* Pm$\bar{3}$m RuAl(111)/Pcca BiGaO$_{3}$(100) interface: ML-r²SCAN+rVV10 with HSE06 band edges (remark: this method failed a lab check) electron barrier 0.7 eV
* a-Y$_{26.4}$Al$_{13.6}$O$_{60}$: ML-r²SCAN (remark: a learned potential made the glass) static dielectric constant 15
* I23 Bi$_{12}$GeO$_{20}$(100)/P2$_{1}$ HfZrO$_{4}$(001) [ferroelectric hafnia (100)] heterointerface: ML-r²SCAN+rVV10 with HSE06 band edges valence offset (film less substrate) 0.7 eV
* CoSi/amorphous HfO$_{2}$ interface: ML-r²SCAN (remark: a learned potential made the glass; this method failed a lab check) effective work function 4.1 eV
* monoclinic As$_{2}$LaPSi [P2$_{1}$]: ML-r²SCAN+rVV10 mean lattice thermal conductivity with one isotope of each element at 300 K by the Boltzmann equation in r2SCAN 5 W/(m K)
* alpha-GeMg$_{2}$O$_{4}$, (010) face, from the bulk band edges: ML-HSE06 ionization energy 8.0 eV
* triclinic C$_{3}$F$_{8}$N$_{3}$ [P1]: ML-r²SCAN+rVV10 mean electron effective mass 13 m_e
* monoclinic FeN$_{2}$O$_{6}$ [C2/c]: ML-HSE06 electronic permittivity 2.8